ML-hybrid DFT (HSE06) gives trigonal potassium thallium rhodium chloride (KTl2RhCl6) (P-3m1) a predicted E_gap of 3.18 eV.

ML-r2SCAN+rVV10 with HSE06 band edges gives tetragonal ZnP2 (001) on monoclinic HfSe3 (001) a VBO (ZnP2 − HfSe3) of 0.13 eV.

an ML model of a learned potential gives amorphous Sc0.56Ga0.4Al0.04O0.863N0.425 a density of 4.13 g/cm³.

ML-DFT (r2SCAN) gives Be(OH)2 (P212121) a static ε_r of 5.07.

ML-DFT-PBEsol predicts that a (011) slab of orthorhombic tungsten boride (WB) (Cmmm) has a surface energy γ of 3.01 J m-2.

ML-r2SCAN and r2SCAN+rVV10 predicts that C12H11BrN2O2S (P-1) has a clamped-ion dielectric permittivity ε(∞) of 3.10.

ML-DFT (r2SCAN) predicts that the (0001) surface of Pt3S4 (R-3) has a surface energy γ of 0.43 J m-2.

ML-r2SCAN with HSE06's shift gives amorphous 57SiO2–31HfO2–12ZrO2 (mol%) (remark: a learned potential made the glass; this method failed a lab check) a predicted E_g (Tauc) of 5.84 eV.

ML-DFT (r2SCAN) gives monoclinic Y4Be3SeN4O2 (C2/m) (remark: without LO-TO splitting) a maximum zone-center phonon frequency (no LO-TO splitting) of 942 cm^-1.

ML-hybrid DFT (HSE06) gives Ba7Lu3Bi5O24 (P21/m) a clamped-ion dielectric permittivity ε(∞) of 4.48.

ML-DFT (r2SCAN) predicts that tetragonal Mg8Ta15Al4RhAu2 (P4/mmm) has a predicted E_gap of 0.00 eV.

ML-r2SCAN+U predicts that monoclinic calcium manganese aluminum oxide (CaMnAl2O6) (C2/c) (remark: without LO-TO splitting) has a maximum zone-center phonon frequency (no LO-TO splitting) of 856 cm^-1.

ML-DFT (r2SCAN) predicts that a Sc3RuC4/Si (100) stack has an interface energy per unit area of 0.26 J m-2.

ML-r2SCAN+rVV10 predicts that a NiSi2 (110) contact to ML InSe has an unrelaxed work of separation W_sep of 0.33 J m-2.

ML-DFT (r2SCAN) predicts that amorphous Ge21Te40Se39 (remark: a learned potential made the glass) has a low-frequency dielectric constant of 15.1.

ML-DFT (r2SCAN) predicts that OsAu on amorphous HfO2 (remark: a learned potential made the glass) has an unrelaxed work of separation of 0.64 J m-2.

ML-r2SCAN+rVV10 gives Fd-3m MgAl2O4(110) on Ia-3 Gd2O3(110) (remark: this method failed a lab check) a work of separation W_sep of 2.13 J m-2.

ML-r2SCAN with HSE06 band edges predicts that germanium substituting for boron (GeB) in monoclinic Ga7BN8 (Cm) (remark: further charges may be stable) has an E(0/-) - E_VBM of 3.27 eV.

ML-r2SCAN+rVV10 gives P21/m HfSe3(001) on Pnma LaScO3(100) (remark: this method failed a lab check) a work of separation W_sep of 0.39 J m-2.

ML-r2SCAN+rVV10 predicts that amorphous 83SiO2–17SrO (mol%) (remark: a learned potential made the glass) has a density of 2.68 g/cm³.

ML-r2SCAN+rVV10 gives a (41-50) slab of rhombohedral Y-Cr compound Y3Cr4 (R-3) a surface energy γ of 1.39 J m-2.

ML-GW (G₀W₀@r2SCAN) gives monoclinic Cs2Ge2TaPO10 (Pc) a predicted E_gap of 6.67 eV.

ML-r2SCAN+rVV10 predicts that amorphous 52.7Al2O3–27.5HfO2–19.8ZrO2 (mol%) (remark: a learned potential made the glass) has an E_form of -3.39 eV atom⁻¹.

ML-hybrid DFT (HSE06) gives amorphous Si0.79Mg0.17Ti0.04O1.4N0.287 (remark: a learned potential made the glass) a predicted band gap including tail states of 3.81 eV.

ML-DFT (r2SCAN) gives monoclinic SrAl3GeN5 (P21) a static ε_r of 11.5.

ML-HSE06 on a learned potential's paths gives Li migration by the vacancy mechanism in Li8TaSb7O24 (R3) (charge: 1, path: the easiest) a migration barrier E_m of 1.44 eV.

ML-r2SCAN+rVV10 predicts that amorphous Ta61Sr31N8 oxide (remark: a learned potential made the glass) has a Young's modulus of 72 GPa.

ML-r2SCAN+rVV10 with HSE06 band edges gives a hcp Er (10-11)/hexagonal BN (0001) stack, fit 2 (remark: this method failed a lab check; 4f levels left out) a Schottky barrier to the conduction band of 1.32 eV.

ML-DFT (r2SCAN) gives Mn2Mo2P2CN (P21/m) a bulk elastic modulus of 176 GPa.

ML-r2SCAN+rVV10 with HSE06 band edges predicts that monolayer MoTe2 on NbSe2 (remark: this method failed a lab check) has a Schottky barrier to the conduction band of 1.37 eV.

ML-DFT (r2SCAN) gives the (10-12) surface of Zr2ZnRe3 (P63/mmc) a workfunction of 3.84 eV.

ML-r2SCAN+rVV10 with HSE06 band edges gives a Sn (100) contact to ML Bi2Te3 (remark: this method failed a lab check) a Schottky barrier to the conduction band of -0.65 eV.